We used a machine-learned model to estimate what the named method would give for every value below; these are not calculations or measurements. Some random noise has been added.

Evaluating the neutral complex binding energy for the Se-on-O substitution as a nearest neighbour of the Br_O substitutional defect in Ga2O3 with estimated HSE06 gives -1.2 eV.
If you need the pair dissociation energy (energy needed to split the neutral pair into isolated neutral defects) for a single Ru interstitial paired with W at a site normally held by In at nearest-neighbour distance in zinc-blende InP, estimated HSE06 gives 1.2 eV.
What does estimated HSE06 give for the binding energy (separated minus paired, all defects neutral) of a single Ta atom replacing Be with one Te atom in place of a host O atom as its nearest neighbour in BeO? 0.02 eV.
Estimated HSE06 predicts the defect-pair binding energy (all species neutral, positive for attraction) for a complex of an interstitial Cr atom and Hf occupying one Ga site at nearest-neighbour separation in wurtzite GaN to be about 0.7 eV.
The binding energy (cost of moving the two defects far apart, all species neutral) obtained with estimated HSE06 for the B_i defect immediately neighbouring one O atom in an interstitial position in fluorite CeO2 is 3.6 eV.
System: the Ag adatom and an extra Na atom on the monolayer in adjacent positions in the monolayer MoS2 lattice; functional: estimated HSE06; binding energy (drop in energy from two distant neutral defects to one neutral pair): 1.1 eV.
Entry for the 1NN complex of an added N atom on top of the layer with one O atom adsorbed on the sheet in monolayer MoSe2: estimated HSE06 neutral binding energy (referenced to the two isolated neutral defects, positive if pairing is favoured) = 1.7 eV.
In estimated HSE06, the pair binding energy (energy of the isolated neutral defects minus that of the neutral pair) associated with a single Sc atom replacing Al immediately neighbouring interstitial C in rhombohedral LaAlO3 is 0.6 eV.
According to estimated HSE06, the neutral binding energy (referenced to the two isolated neutral defects, positive if pairing is favoured) for a single S interstitial immediately neighbouring the Na_Sc substitutional defect in Sc2O3 equals 2.52 eV.
Next is the B_i defect and a single Mn interstitial in adjacent positions in the hexagonal La2O3 lattice (remark: all defects neutral), where estimated HSE06 puts the binding energy at 2.5 eV.
Estimated HSE06 neutral-pair binding energy for a single N interstitial and a single Re atom replacing Al on neighbouring sites in Al2O3 (R-3c): 3.3 eV.
With estimated HSE06, the complex binding energy (sum of the two neutral formation energies minus that of the neutral pair) for the first-neighbour pair formed by the Ti interstitial and substitutional La on the In site in In0.5Ga0.5As, with In and Ga in alternate (001) planes (the real alloy is mostly random) is 1.2 eV.
Evaluating the neutral-state binding energy for a complex of C substituting for O and one Ta atom in place of a host Hf atom at nearest-neighbour separation in monoclinic HfO2 with estimated HSE06 gives 3.72 eV.
Property: neutral-pair binding energy (positive when the pair is more stable than its separate neutral parts); system: Y2O3 containing the V_Y defect and a single Bi atom replacing Y as nearest neighbours; estimated HSE06 value: about 4.07 eV.
The table lists the estimated HSE06 pair stabilization energy (energy saved by combining two neutral defects into a neutral complex) for a single Ta atom replacing Si next to La occupying one Si site in Si3N4 (P63/m) as about 4.1 eV.
